At the ML-DFT (r2SCAN) level, CaAs2O6 [P-31m] (at 300 K) shows an isotopically pure lattice thermal conductivity of 17 W/m·K. According to ML-DFT (r2SCAN), Ba3UN4 [P3m1] (at 300 K) has an isotopically pure lattice thermal conductivity of 2.9 W/m·K. According to ML-DFT (r2SCAN), InP3O9 [No. 9] (at T = 300 K) has an isotopically pure lattice thermal conductivity of 1.4 W/m·K. At the ML-r2SCAN+rVV10 level, Cs2MgSiSe4 [No. 121] (temperature: 300) shows an average lattice thermal conductivity κ_L at 300 K without isotope scattering (Boltzmann transport equation, r2SCAN) of 1.5 W/m·K. According to ML-r2SCAN+rVV10, Mg2CdZn2Se5 [No. 44] (at T = 300 K) has an isotopically pure lattice thermal conductivity of 7 W/m·K. According to ML-DFT (r2SCAN), NaPtF6 [No. 2] (at T = 300 K) has an isotopically pure lattice thermal conductivity of 1.3 W/m·K. According to ML-r2SCAN+rVV10, C6H10O5 [No. 4] (at T = 300 K) has an isotopically pure lattice thermal conductivity of 1.5 W/m·K. At the ML-DFT (r2SCAN) level, MgZn2F6 [P-31m] (at 300 K) shows an isotopically pure lattice thermal conductivity of 7 W/m·K. At the ML-DFT (r2SCAN) level, La2N2S [No. 15] (at T = 300 K) shows an isotopically pure lattice thermal conductivity of 4 W/m·K. At the ML-r2SCAN+rVV10 level, RbYbI3 [No. 62] shows an average lattice thermal conductivity κ_L at 300 K without isotope scattering (Boltzmann transport equation, r2SCAN) of 0.5 W/m·K. According to ML-r2SCAN+rVV10, Tl4Si2Te5Se [No. 5] has an average lattice thermal conductivity κ_L at 300 K without isotope scattering (Boltzmann transport equation, r2SCAN) of 0.27 W/m·K. According to ML-DFT (r2SCAN), SrGaSeF9 [No. 2] (at T = 300 K) has an isotopically pure lattice thermal conductivity of 1.2 W/m·K. According to ML-r2SCAN+U, HfCrSnWO9 [No. 216] (at T = 300 K) has an isotopically pure lattice thermal conductivity of 8 W/m·K. At the ML-r2SCAN+rVV10 level, SrZnF4 [No. 140] (temperature: 300) shows an average lattice thermal conductivity κ_L at 300 K without isotope scattering (Boltzmann transport equation, r2SCAN) of 2.4 W/m·K. According to ML-DFT (r2SCAN), Cs2Zn3S4 [Ibam] (temperature: 300) has an average lattice thermal conductivity κ_L at 300 K without isotope scattering (Boltzmann transport equation, r2SCAN) of 1.6 W/m·K. According to ML-DFT (r2SCAN), Ba9Ca2Sn3S5O8 [No. 221] (at T = 300 K) has an isotopically pure lattice thermal conductivity of 1.5 W/m·K. According to ML-r2SCAN+rVV10, Ca2SnSe3 [No. 164] (at T = 300 K) has an isotopically pure lattice thermal conductivity of 2.0 W/m·K. According to ML-r2SCAN+rVV10, AgCd2AlSe4 [I-42m] (at 300 K) has an isotopically pure lattice thermal conductivity of 1.4 W/m·K. At the ML-DFT (r2SCAN) level, AcGaO3 [Pnma] shows an average lattice thermal conductivity κ_L at 300 K without isotope scattering (Boltzmann transport equation, r2SCAN) of 5 W/m·K. According to ML-r2SCAN+rVV10, CaSi3S2 [No. 166] (at T = 300 K) has an isotopically pure lattice thermal conductivity of 15 W/m·K. At the ML-r2SCAN+rVV10 level, Ag2BeSiS4 [No. 82] shows an average lattice thermal conductivity κ_L at 300 K without isotope scattering (Boltzmann transport equation, r2SCAN) of 1.2 W/m·K. At the ML-DFT (r2SCAN) level, KNaNbOF5 [No. 129] (at T = 300 K) shows an isotopically pure lattice thermal conductivity of 1.1 W/m·K. According to ML-r2SCAN+rVV10, CaMgGa20Ge4O40 [No. 157] has an average lattice thermal conductivity κ_L at 300 K without isotope scattering (Boltzmann transport equation, r2SCAN) of 6 W/m·K. According to ML-r2SCAN+rVV10, Cs2MnTe2 [No. 12] (at T = 300 K) has an isotopically pure lattice thermal conductivity of 0.6 W/m·K. According to ML-r2SCAN+U, Cs2Rb2P2O7 [No. 12] (at T = 300 K) has an isotopically pure lattice thermal conductivity of 0.7 W/m·K. At the ML-DFT (r2SCAN) level, Ga4GeSb2S [Cmcm] shows an average lattice thermal conductivity κ_L at 300 K without isotope scattering (Boltzmann transport equation, r2SCAN) of 8 W/m·K. According to ML-DFT (r2SCAN), ZnPdTeO6 [No. 163] has an average lattice thermal conductivity κ_L at 300 K without isotope scattering (Boltzmann transport equation, r2SCAN) of 10 W/m·K. According to ML-DFT (r2SCAN), Sr4CaCdSe2O12 [Cmm2] (at 300 K) has an isotopically pure lattice thermal conductivity of 2.0 W/m·K. According to ML-r2SCAN+U, MnCo15NiSnO28 [No. 74] (at T = 300 K) has an isotopically pure lattice thermal conductivity of 36 W/m·K. At the ML-DFT (r2SCAN) level, BaZnMnSe3 [No. 63] shows an average lattice thermal conductivity κ_L at 300 K without isotope scattering (Boltzmann transport equation, r2SCAN) of 1.1 W/m·K. At the ML-r2SCAN+rVV10 level, TlNbOCl4 [No. 5] (at T = 300 K) shows an isotopically pure lattice thermal conductivity of 1.0 W/m·K. According to ML-r2SCAN+rVV10, HgBe2Se2S [Cmc21] has an average lattice thermal conductivity κ_L at 300 K without isotope scattering (Boltzmann transport equation, r2SCAN) of 3 W/m·K.